A fitted model's guesses for possibly hypothetical materials.

When a-Hf-Al-Si-O (cation ratio Hf:Al:Si = 38:33:29) is calculated with ML-r²SCAN+rVV10 (remark: a learned potential made the glass), the density ρ is 5.45 g cm⁻³.